Rough figures, taken from calculations and perturbed at random.

For the Cu_Ga–Si_As complex in zincblende gallium(III) arsenide (remark: Cu_Ga–Si_As can rearrange into a lower defect), we find the approximate DFT-r2SCAN binding energy (positive if they attract) (Cu_Ga(-2) + Si_As(-1) → Cu_Ga–Si_As(-3)) to be -1.0 eV.
[approximate r2SCAN+rVV10 with HSE06 band edges] The conduction offset (film less substrate) for cubic CdSe (110) with a Sr3BiN (110) overlayer is about 1.01 eV.
The shift of the electron barrier that approximate r2SCAN (Ansatz, on VASP's structure, k points: 4) assigns to sulfur incorporated interstitially in an amorphous Ti0.50(Si,Ge)0.50 film contacting Si0.5Ge0.5 (site 1 of sample 3, with 1 titanium, 3 germanium and 2 silicon neighbors) is 0.02 eV.
For the upper bound on the migration barrier (in all three dimensions) of vanadium migration by the interstitial mechanism in LaAlO3 (R-3c, rhombohedral, charge +2, unpaired electrons: 3), approximate DFT-r2SCAN yields 0.88 eV.
In the case of Ca migration by the vacancy mechanism in MgO (Fm-3m, rock-salt, on Mg's site, paired with a vacancy of Mg, charge -2), the top of the highest hop in which the guest moves from approximate DFT-HSE06 is about 2.4 eV.
With exchange and correlation described by approximate DFT-r2SCAN, the solute-vacancy binding energy (positive if they attract) for Ga migration by the vacancy mechanism in Mo (Im-3m, bcc, on Mo's site, paired with a vacancy of Mo) is about 0.3 eV.
Evaluating the binding energy (positive if they attract) (between neutral defects) for F on O's site next to a vacancy of Y in cubic Y2O3 (Ia-3) with approximate DFT-HSE06 gives 4.3 eV.
The value we adopt for the approximate DFT-r2SCAN migration barrier (in all three dimensions) of V_Zn-mediated Al_Zn diffusion in zinc(II) sulfide (F-43m, zinc-blende, -1 charge state) is 1.8 eV.
